# Predictions of a model fitted to DFT for possibly hypothetical materials

When rhombohedral MgZnGe₂P₄ in R3̄ (at 300 K) is calculated with ML-r2SCAN, the median mean free path of heat-carrying phonons is 283 nm.